Provenance: each value below was estimated by a machine-learned model emulating the named method, and none was calculated or measured. Some random noise has been added.

In this work, the pairwise binding energy for a single vanadium atom replacing W immediately neighbouring the F_i defect in bulk 2H-WSe2 (remark: all defects neutral) at the estimated HSE06 level is about 1.0 eV.
Evaluating the neutral-pair binding energy for the 1NN complex of substitutional F on the O site with one H atom in an interstitial position in crystalline InGaZnO4, with Ga and Zn ordered in rows with estimated HSE06 gives about 0.5 eV.
Entry for the Zn(0001)-on-SrMoO4(001) (scheelite structure) interface carrying an amount of O equivalent to 0.33 ML (remark: not checked against measurements): estimated r2SCAN film-substrate work of separation (including relaxation, with the impurity remaining on the surface where it is more stable) = 0.8 J/m2.
In estimated HSE06, the incremental binding energy (separate cluster and interstitial minus the combined complex, all neutral) associated with the defect in Si made by adding the Ru interstitial to the dopant-decorated vacancy C3V is 2.75 eV.
Density functional theory with estimated HSE06 puts the pair binding energy for the Mo interstitial adjacent to a single Mo interstitial in monoclinic ZrO2 (remark: all defects neutral) at about 0.9 eV.
Within the estimated r2SCAN approximation, the dopant segregation energy (best interface site relative to the semiconductor interior, negative if the interface is preferred) for Fe at an interstitial site in the interfacial region of ErSi/SiGe(001) (remark: an idealized interface) takes the value -2.5 eV.
The predicted work of separation after relaxation for the Al(001)-on-MgB2(10-11) (aluminium diboride structure) interface carrying B at an areal density of 13.3 nm^-2 (remark: this method has passed no lab check, and failed one on pairs that react), using estimated r2SCAN+rVV10, is about 2.67 J/m2.
Estimated HSE06 total binding energy for a single ZnN3V defect in germanium (remark: all defects neutral): 6.0 eV.
Entry for the Al-on-Ge substitution at the Ge(001) face beneath a layer of Pb (remark: an idealized interface): estimated r2SCAN segregation energy (minimum dopant energy over interface sites minus its energy within the semiconductor) = about -0.5 eV.
The estimated r2SCAN value of the interface segregation energy (lowest-energy interface site minus semiconductor bulk site) for the Zn/Si(001) interface with the Mo_i defect (remark: an idealized interface) is about -1.4 eV.
At the estimated r2SCAN level, the solute segregation energy (energy with the dopant at its preferred interface site less that with it in the semiconductor) for YGa6 on Si(001) with the Cl_i defect at the interface (remark: an idealized interface) is -2.40 eV.
Estimated binding energy of the added interstitial for the defect in germanium made by adding interstitial Na to a vacancy whose nearest neighbours include three Te (remark: all defects neutral) (estimated HSE06): about 1.3 eV.
If you need the segregation energy for an extra Fe atom between lattice sites located at the Si(001)/Sc3Si5 boundary (remark: an idealized interface), estimated r2SCAN gives about -2.24 eV.
For a system consisting of an interstitial F atom at the boundary between SiGe(001) and a film of VSi2 (remark: an idealized interface), the estimated r2SCAN segregation energy (final minus initial energy as the dopant leaves the semiconductor interior for the best interface site) is -1.92 eV.
